crystal & space group & system & functional & remark & result \\
\hline
Ta$_9$Zn$_5$Pd$_2$Au$_{17}$ & Pm, No. 6 & - & ML-DFT (r2SCAN) & - & shear modulus of elasticity 48.9 GPa \\
amorphous Si78Au22 oxide & - & - & ML-r2SCAN with HSE06's shift & a learned potential made the glass; this method failed a lab check & predicted E$_{Tauc}$ 4.60 eV \\
Zn$_x$Cd$_{1-x}$Se (x = 0.4375)/CdS$_{1-x}$Se$_x$ (x = 0.1875) heterojunction (substrate: Zn$_{0.3125}$Cd$_{0.6875}$Se(001)) & - & - & ML-HSE06 + spin-orbit coupling & this method failed a lab check & conduction band offset of CdS$_{0.8125}$Se$_{0.1875}$ with respect to Zn$_{0.4375}$Cd$_{0.5625}$Se -0.15 eV \\
Ta$_4$BeZnSn$_2$O$_{16}$ & P$\bar{1}$, No. 2 & - & ML-r2SCAN+U, with HSE06's ε∞ & - & static ε$_r$ 23.8 \\
CrTiNbO6 & P42nm & (110) surface & an ML model of the study of adsorption in HSE06+D4 (starting from r2SCAN's structures) & - & ΔE$_{ads}$ of H (HSE06-D4) -1.20 eV \\
InFe$_3$Ga$_2$ & C2/c, No. 15 & - & ML-DFT (r2SCAN) & - & predicted E$_{gap}$ 0.00 eV \\
amorphous Y$_{0.7}$Hf$_{0.19}$Ge$_{0.11}$O$_{0.84}$N$_{0.54}$ & - & - & ML-DFT (r2SCAN) & a learned potential made the glass & DC dielectric constant 20.3 \\
amorphous Ag$_{15}$Si$_4$Te$_{70}$Se$_{11}$ (at.%) & - & - & ML-r2SCAN+rVV10 & a learned potential made the glass & gravimetric density 6.07 g cm⁻³ \\
strontium monogermanide/InGaAs$_2$ (110) & - & - & ML-DFT (r2SCAN) & - & energy per unit interface area -0.33 J m-2 \\
LaHfAsTe2 & P4 & - & ML-r2SCAN+rVV10 & - & predicted E$_{gap}$ 0.00 eV \\
Na(VO)$_2$(NO$_4$)$_2$ & Pm, No. 6 & - & ML-r2SCAN+U & - & bulk modulus 28.8 GPa \\
amorphous Ga$_6$Sb$_{38}$S$_{56}$ (at.%) & - & - & ML-r2SCAN+rVV10 & a learned potential made the glass & gravimetric density 4.13 g cm⁻³ \\
amorphous Ti35Ta28Zr27Al10 oxide & - & - & ML-r2SCAN+rVV10 & a learned potential made the glass & Young modulus 117 GPa \\
SiC & P6$_3$mc, No. 186 & Ge$_{\mathrm{Si}}$ center & ML-DD-RSH-CAM & further charges may be stable & (1+/0) level relative to the valence band maximum 0.04 eV \\
amorphous Te85Co9Ta6 oxide & - & - & ML-r2SCAN+rVV10 & a learned potential made the glass & formation energy relative to the pure elements -1.26 eV per atom \\
Pt$_3$Sn (111)/monolayer antimony telluride & - & - & ML-r2SCAN+rVV10 & - & unrelaxed separation energy per unit area 1.30 J m-2 \\
In3GaTe4 & I-42m & (110) surface, from the bulk band edges & ML-r2SCAN+rVV10 & - & E$_{vac}$ − E$_{VBM}$ 4.33 eV \\
potassium tantalate (110) (cubic perovskite type) covered by barium (110) & - & - & ML-r2SCAN+rVV10 with HSE06 band edges & - & n-SBH -0.57 eV \\
Ni2Ir & Cm & (20-1) surface & ML-DFT (r2SCAN) & - & r²SCAN adsorption energy of H -0.70 eV \\
GdTeO$_4$ & P2$_1$/m, No. 11 & - & ML-hybrid DFT (HSE06) & - & predicted E$_{gap}$ 3.24 eV \\
monolayer WSe2 on Au(100) & - & - & ML-r2SCAN+rVV10 & - & unrelaxed separation energy per unit area 0.70 J m-2 \\
InPS$_4$ (100)/palladium thiophosphate (0001) junction & - & - & ML-r2SCAN+rVV10 with HSE06 band edges & - & valence band offset of InPS$_4$ with respect to Pd$_3$P$_2$S$_8$ -0.13 eV \\
F-43m InSb(100) on P-4m2 Si3Ge(112) [diamond structure (110)] & - & - & ML-r2SCAN+rVV10 with HSE06 band edges & - & valence band offset of InSb with respect to Si$_3$Ge 0.14 eV \\
IrP2O5 & P-1 & - & ML-r2SCAN, quasi-harmonic to first order & - & mean linear thermal expansion coefficient at 300 K from r2SCAN 9.2 ppm/K \\